Machine-learning estimates, not calculations

compound	theory	remark	result
face-centered cubic Pt(110)/face-centered cubic Rh(100) stack	ML-r2SCAN+rVV10	-	separation work 4.74 J m-2
delafossite PtCoO2(01-12)/orthorhombic Cu2GeTe3(010) stack	ML-r2SCAN+rVV10	-	separation work 1.28 J m-2
hexagonal PbI2(0001)/cubic C(111) stack	ML-r2SCAN+rVV10	-	separation work 0.54 J m-2
K(110) on CaF2(110) (fluorite structure)	ML-r2SCAN+rVV10	this method failed a lab check: a work of adhesion's change between two substrates	ideal work of separation (W_sep) 0.39 J m-2
monoclinic Cu6Sn5(001)/tetragonal ZrSiS(001) stack	ML-r2SCAN+rVV10	-	separation work 0.81 J m-2
tetragonal Bi2OS2(001)/sulvanite-type Cu3TaTe4(100) stack	ML-r2SCAN+rVV10	-	separation work 0.54 J m-2
orthorhombic Nb3B4(001)/rhombohedral SrCN2(01-12) stack	ML-r2SCAN+rVV10	this method failed a lab check: work of separation	separation work 1.26 J m-2
oP10-CrB4(001)/Cu3Au-type NbIr3(111) stack	ML-r2SCAN+rVV10	-	separation work 4.8 J m-2